ML-DFT-HSE06 predicts that Ba2TeBr2 in Pnma has a predicted band gap of 2.71 eV.
ML-DFT-HSE06 predicts that Li2ScGaSe4 in I-4 has a predicted band gap of 3.39 eV.
ML-r2SCAN+rVV10 with HSE06 band edges gives an AlPO₄(0001)/AgInSe₂(101) heterostructure a valence offset (film less substrate) of -3.24 eV.
ML-DFT-r2SCAN predicts that a neutral Se vacancy in Ag2InPbTe2Se2 in C2 (Se-rich) has a formation energy of 1.17 eV.
ML-HSE06+SOC predicts that the HgMgS (18.75% Hg)/In₀.₁₈₇₅Ga₀.₈₁₂₅As₀.₇₅P₀.₂₅ interface, coherently strained to (001)-oriented GaAs (remark: this method failed a lab check) has an electron barrier from the first layer into the second of 0.01 eV.
ML-DFT-r2SCAN gives FrSc₃O₅ in Pnma, no. 62 a predicted band gap of 4.17 eV.
ML-DFT-r2SCAN predicts that Ag and Ca on each other's sites in Ca12Ag20Pd3Au15 in P6/mmm (charge: 0) has an energy to exchange two nearby atoms of 0.90 eV.
ML-DD-RSH-CAM predicts that the point defect Hg_{Te} in MgHg₂Te₃ in Cc, no. 9 (remark: further charges may be stable) has a transition level above valence band (+1/0) of 0.98 eV.
ML-DFT-r2SCAN gives In₂Ca in P3m1, no. 156 a predicted band gap of 0.00 eV.
ML-r2SCAN+rVV10 predicts that the AgBiP₂S₆ bilayer (remark: this method failed a lab check) has a work of separation of 0.267 J/m².
ML-r2SCAN+rVV10 predicts that the orthorhombic perovskite-structured LaInO₃(100)–Cd(0001) interface (remark: this method failed a lab check) has a work of separation of 0.80 J/m².
ML-r2SCAN+rVV10 with HSE06 band edges predicts that a NaYS₂(0001)/tetragonal PbTiO₃(100) heterostructure has a valence offset (film less substrate) of 0.50 eV.
ML-DFT-HSE06 gives AgNiF3 in Pm-3m an electronic permittivity of 2.79.
ML-r2SCAN+rVV10 with HSE06 band edges predicts that CuAu(101) on LaPO4(001) (monazite structure) has an electron barrier of 3.57 eV.
ML-r2SCAN and r2SCAN+rVV10 gives RbLiBeTe₂ in Cmme, no. 67 a static dielectric constant of 8.2.
ML-r2SCAN+rVV10 with HSE06 band edges gives interstitial F in Cd2TeSe in I-42d (in the growth that favours it most) (remark: further charges may be stable) a formation energy with Fermi level in mid gap of 0.81 eV.